Predictions of a model fitted to DFT for real and hypothetical materials:

compound  functional  remark  barrier height for holes going from the first layer to the second layer [eV]
β-Al1.25In0.5Ga0.25O3–β-(InxGa1−x)2O3 (x = 0.125) heterointerface, strained to β-Al1.25Ga0.75O3 (−201)  an ML model of a dielectric-dependent hybrid+SOC  this method failed a lab check  -0.02
β-Al0.75In0.5Ga0.75O3–β-AlGaO3 heterointerface, strained to β-Al0.75In0.25GaO3 (−201)  an ML model of a dielectric-dependent hybrid+SOC  this method failed a lab check  0.49
SrHfxTi1−xO3 (x = 0.25)–potassium niobate heterointerface, strained to LaInO3 (001)  an ML model of a dielectric-dependent hybrid+SOC  this method failed a lab check  -0.09
β-AlInxGa1−xO3 (x = 0.5)–β-(AlxGa1−x)2O3 (x = 0.25) heterointerface, strained to β-Al1.5In0.5O3 (001)  an ML model of a dielectric-dependent hybrid+SOC  this method failed a lab check  0.00
potassium niobate–strontium germanate heterointerface, strained to KTaO3 (001)  an ML model of a dielectric-dependent hybrid+SOC  this method failed a lab check  -0.20
Y0.5Bi0.5ScO3/KTaO3 on LaInO3(001)  an ML model of a dielectric-dependent hybrid+SOC  this method failed a lab check  0.57
β-Al0.25In0.25Ga1.5O3–β-(InxGa1−x)2O3 (x = 0.125) heterointerface, strained to β-Al0.25Ga1.75O3 (010)  an ML model of a dielectric-dependent hybrid+SOC  this method failed a lab check  0.05
SrxPb1−xHfO3 (x = 0.5)–BaxPb1−xSnO3 (x = 0.5) heterointerface, strained to SrSnO3 (001)  an ML model of a dielectric-dependent hybrid+SOC  this method failed a lab check  0.89
lead hafnate–PbHfxSn1−xO3 (x = 0.75) heterointerface, strained to LaScO3 (001)  an ML model of a dielectric-dependent hybrid+SOC  this method failed a lab check  0.16
lanthanum gallate–BiYO3 heterointerface, strained to BaHf0.75Ti0.25O3 (001)  an ML model of a dielectric-dependent hybrid+SOC  this method failed a lab check  -0.95
PbHfxSn1−xO3 (x = 0.75)–Ba0.5Sr0.5Hf0.25Ti0.75O3 heterointerface, strained to PrScO3 (001)  an ML model of a dielectric-dependent hybrid+SOC  this method failed a lab check  0.59
K0.5Ag0.5Nb0.75Sb0.25O3–lanthanum scandate heterointerface, strained to KTaO3 (001)  an ML model of a dielectric-dependent hybrid+SOC  this method failed a lab check  0.09